Estimates for ideal, clean interfaces

When cubic ScF3 (110) on cubic NaCl (100) is calculated with ML-r2SCAN+rVV10, the work of separation is 0.3 J m⁻². We ran ML-r2SCAN+rVV10 on Pm-3m TmMg(110) on Fm-3m TaC(100) and found that its work of separation is 2.7 J m⁻². When α-MoB (001) on rutile RuO2 (110) is calculated with ML-r2SCAN+rVV10, the work of separation is 3.1 J m⁻². We ran ML-r2SCAN+rVV10 on trigonal Co2AlSi2 (0001) on cubic Li3Sb (100) (remark: this method failed a lab check: work of separation) and found that its work of separation is 1.4 J m⁻². We ran ML-r2SCAN+rVV10 on cubic Yb (110) on orthorhombic AgCuS (110) (remark: this method failed a lab check: work of separation) and found that its work of separation is 2.3 J m⁻². When Pnnm PtGe2(101) on P-3m1 CaCd2Sb2(10-11) is calculated with ML-r2SCAN+rVV10 (remark: this method failed a lab check: work of separation), the work of separation is 1 J m⁻². When rock-salt ThP (100) on trigonal Ta2C (01-11) is calculated with ML-r2SCAN+rVV10, the work of separation is 2.3 J m⁻². When hexagonal Sc5Ge3 (10-10) on cubic Ge (110) is calculated with ML-r2SCAN+rVV10 (remark: this method failed a lab check: work of separation), the work of separation is 2.7 J m⁻². We ran ML-r2SCAN+rVV10 on Rh (001) in contact with Ti-ended TiB2 (0001) (remark: this method has passed no lab check, and failed one on pairs that react) and found that its work of separation is 6.9 J m⁻². When fcc Al (100) on cubic RhSi (110) is calculated with ML-r2SCAN+rVV10, the work of separation is 2.2 J m⁻². When γ′-Cu3Al (100) on bcc Na (111) is calculated with ML-r2SCAN+rVV10, the work of separation is 1.2 J m⁻². We ran ML-r2SCAN+rVV10 on Fm-3m Pb(100) on Cc Cu2SiS3(010) (remark: this method failed a lab check: work of separation) and found that its work of separation is 0.6 J m⁻².